Compound & Theory & Remark & Static dielectric constant \\
\hline
melt-quenched amorphous Ta2O5-SrO (27.6 mol% SrO, balance Ta2O5) & ML-DFT (r2SCAN) & a learned potential made the glass & 17.9 \\
amorphous Zr92Mo8 oxide & ML-DFT (r2SCAN) & a learned potential made the glass & 23.4 \\
melt-quenched amorphous In2O3/ZrO2-doped SnO2 (14.3 mol% In2O3 and 2.3 mol% ZrO2) & ML-DFT (r2SCAN) & a learned potential made the glass & 15.1 \\
amorphous In90Mn10 oxide & ML-DFT (r2SCAN) & a learned potential made the glass & 16.2 \\
amorphous N54La46 oxide & ML-DFT (r2SCAN) & a learned potential made the glass & 15.2 \\
amorphous Se oxynitride with 21% N & ML-DFT (r2SCAN) & a learned potential made the glass & 9.8 \\
melt-quenched amorphous SiO2-MgO-Al2O3 (27 mol% MgO and 12.4 mol% Al2O3, balance SiO2) & ML-DFT (r2SCAN) & a learned potential made the glass & 6.07 \\
melt-quenched amorphous W0.72In0.28O2.18N0.27 & ML-DFT (r2SCAN) & a learned potential made the glass & 12.2 \\
amorphous Al45Ba25Hf17Sr13 oxide & ML-DFT (r2SCAN) & a learned potential made the glass & 12.0 \\
melt-quenched amorphous Si0.66Ti0.34O2 & ML-DFT (r2SCAN) & a learned potential made the glass & 6.64 \\
amorphous O44La25Na21Al10 oxide & ML-DFT (r2SCAN) & a learned potential made the glass & 14.3 \\
amorphous Ti84Si9Y7 oxide & ML-DFT (r2SCAN) & a learned potential made the glass & 26.1 \\
melt-quenched amorphous La0.57Al0.24Sr0.19O1.09N0.21 & ML-DFT (r2SCAN) & a learned potential made the glass & 21.0 \\
melt-quenched amorphous Y2O3-ZrO2-Ta2O5 (32.8 mol% Y2O3 and 16.4 mol% Ta2O5, balance ZrO2) & ML-DFT (r2SCAN) & a learned potential made the glass & 21.2 \\
melt-quenched amorphous Ge0.77B0.23O0.39N & ML-DFT (r2SCAN) & a learned potential made the glass & 9.8 \\
melt-quenched amorphous ZrO2-TiO2-HfO2-Bi2O3 (32.8 mol% TiO2, 19.5 mol% HfO2 and 2.6 mol% Bi2O3, balance ZrO2) & ML-DFT (r2SCAN) & a learned potential made the glass & 24.4 \\